Estimated by a model fitted to DFT

Crystal & Symmetry & System & Method & Remark & Result \\
\hline
monoclinic Ga$_2$O$_3$ & - & defect pair of titanium at the gallium position and interstitial lithium & estimated HSE06 hybrid DFT & - & binding energy (positive if they attract) (between neutral defects) 0.03 eV \\
rutile SnO2 & P42/mnm & I on O's site next to interstitial Be & ML-HSE06 hybrid DFT & - & binding energy (positive if they attract) (Fermi level at mid-gap) -0.59 eV \\
hafnium oxide HfO$_2$ & Pca2$_1$ & manganese interstitial migration, polar orthorhombic, charge state +2 & surrogate r2SCAN meta-GGA & - & migration barrier 2.74 eV \\
monoclinic ZrO$_2$ & P2$_1$/c & defect pair of barium at the zirconium position and interstitial hydrogen & surrogate HSE06 hybrid DFT & - & binding energy (positive if they attract) (Fermi level at the conduction band's bottom) 0.13 eV \\
sapphire (Al$_2$O$_3$) & - & defect pair of titanium at the aluminum position and tungsten at the aluminum position & ML-predicted HSE06 hybrid DFT & shallow levels aren't counted & transition level above valence band (0/-1) 5.99 eV \\
4H-SiC & P6$_3$mc & defect pair of copper at the silicon position and zinc at the silicon position & ML-predicted HSE06 hybrid DFT & shallow levels aren't counted & transition level above valence band (-2/-3) 1.64 eV \\
β-Si$_3$N$_4$ & - & defect pair of hafnium at the silicon position and a vacancy on the nitrogen sublattice & ML-estimated HSE06 hybrid DFT & - & binding energy (positive if they attract) (Hf_Si(0) + v_N(+1) → Hf_Si–v_N(+1)) 1.27 eV \\
diamond cubic Si & - & defect pair of substitutional bismuth and substitutional oxygen & ML-estimated HSE06 hybrid DFT & - & binding energy (positive if they attract) (Fermi level at mid-gap) 1.46 eV \\